crystal  space group  functional  estimated VBM–CBM gap [eV]
orthorhombic BiSn5Te4  Cmmm, no. 65  ML-HSE  0.0
monoclinic LiAlSeTe  Cc, no. 9  ML-DD-r2SCANH with spin-orbit coupling  3.9